Surrogate-model predictions

Within ML-estimated hybrid DFT (HSE06), a complex of a substitutional niobium impurity at the zinc site and a substitutional silver impurity at the zinc site in B4 ZnO (remark: shallow levels aren't counted) is found to have an E_CBM - E(1+/2+) of 0.6 eV.

Within ML-predicted hybrid DFT (HSE06), interstitial H next to interstitial Na in cubic Y2O3 (Ia-3) (remark: shallow levels aren't counted) is found to have an E_CBM - E(0/2+) of 2.49 eV.

Within ML-hybrid DFT (HSE06), a complex of a substitutional niobium impurity at the titanium site and a substitutional boron impurity at the strontium site in tetragonal SrTiO3 (remark: shallow levels aren't counted) is found to have an E_CBM - E(0/2+) of 0.27 eV.

Within ML-estimated hybrid DFT (HSE06), Ge on O's site next to Mo on Ge's site in rutile GeO2 (P42/mnm) (remark: shallow levels aren't counted) is found to have an E_CBM - E(2-/1-) of 0.02 eV.

Within ML-predicted hybrid DFT (HSE06), a complex of interstitial cobalt and a substitutional titanium impurity at the aluminum site in theta-Al2O3 (remark: shallow levels aren't counted) is found to have an E_CBM - E(1-/0) of 0.5 eV.

Within surrogate hybrid DFT (HSE06), N on F's site next to Y on Ca's site in CaF2 (Fm-3m) (remark: shallow levels aren't counted) is found to have an E_CBM - E(1+/2+) of 6.99 eV.

A complex of interstitial manganese and a substitutional palladium atom in diamond cubic Si (Fd-3m) was studied in ML-estimated hybrid DFT (HSE06) (remark: shallow levels aren't counted), where its E_CBM - E(1-/0) equals 0.15 eV.

Within surrogate hybrid DFT (HSE06), a complex of interstitial nickel and a substitutional antimony impurity at the gallium site in zinc blende GaAs (F-43m) (remark: shallow levels aren't counted) is found to have an E_CBM - E(1+/2+) of 0.11 eV.

Within ML-hybrid DFT (HSE06), Mo on Ga's site next to Na on Ga's site in β-Ga2O3 (C2/m) (remark: shallow levels aren't counted) is found to have a donor ionization energy (0/1+) of 2.33 eV.

Within ML-hybrid DFT (HSE06), a complex of a substitutional silicon impurity at the hafnium site and a substitutional lithium impurity at the hafnium site in HfZrO4 (Pc) (ordered alloy) (remark: shallow levels aren't counted) is found to have a donor ionization energy (0/1+) of 4.71 eV.

Within surrogate hybrid DFT (HSE06), a complex of a substitutional vanadium impurity at the silicon site and a substitutional vanadium impurity at the silicon site in zinc blende SiGe (ordered alloy) (remark: shallow levels aren't counted) is found to have a donor ionization energy (0/1+) of 1.08 eV.

Within ML-predicted hybrid DFT (HSE06), a complex of a substitutional niobium impurity at the hafnium site and a substitutional silver impurity at the hafnium site in baddeleyite-type HfO2 (remark: shallow levels aren't counted) is found to have a donor ionization energy (0/1+) of 5 eV.

A complex of the oxygen vacancy and a substitutional silicon impurity at the oxygen site in rutile SnO2 was studied in ML-hybrid DFT (HSE06) (remark: shallow levels aren't counted), where its E_CBM - E(2+/4+) equals 1.35 eV.

Cl on O's site next to interstitial N in wurtzite BeO (P63mc) was studied in ML-predicted hybrid DFT (HSE06) (remark: shallow levels aren't counted), where its E_CBM - E(2-/0) equals 3.03 eV.

A complex of a substitutional germanium impurity at the magnesium site and a substitutional chlorine impurity at the oxygen site in MgO (Fm-3m) was studied in ML-estimated hybrid DFT (HSE06) (remark: shallow levels aren't counted), where its E_CBM - E(1+/3+) equals 2.84 eV.

In on Zr's site next to Si on O's site in monoclinic ZrO2 (P21/c) was studied in ML-predicted hybrid DFT (HSE06) (remark: shallow levels aren't counted), where its E_CBM - E(3+/5+) equals 2.8 eV.

Within ML-predicted hybrid DFT (HSE06), a complex of interstitial potassium and a substitutional potassium impurity at the tungsten site in tungstenite (WS2) (P63/mmc) (remark: shallow levels aren't counted) is found to have an E_CBM - E(1-/0) of 1 eV.